These calculated values have been blurred a little, so none is exact.

Within approximate r2SCAN+rVV10, the W_sep for Sr (001) on top of CuAl2-structured Ta2Si (112) comes to 2.16 J m-2.
If you need the work of separation W_sep for a two-layer Mo6AgTe6 slab (remark: this method failed a lab check: work of separation), approximate r2SCAN+rVV10 gives about 0.0 J m-2.
Our approximate r2SCAN+rVV10 estimate of the W_sep for Pd(001) on Si-ended Ti3SiC2(0001) (312 MAX structure) (remark: this method failed its lab check) is 5.35 J m-2.
For Ru (0001) on top of rutile-structured ZnF2 (100) (remark: this method failed a lab check: a work of adhesion's change between two substrates), the W_sep expected from approximate r2SCAN+rVV10 is 0.48 J m-2.
With approximate r2SCAN+rVV10, the W_sep for P-3m1 Nd2O2S(01-11) on I41/amd TiO2(112) is about 1.12 J m-2.
The short answer is that the approximate r2SCAN+rVV10 W_sep for the CrSb (0001) (P6_3/mmc)/TaSb2 (20-1) (C2/m) interface is 1.56 J m-2.
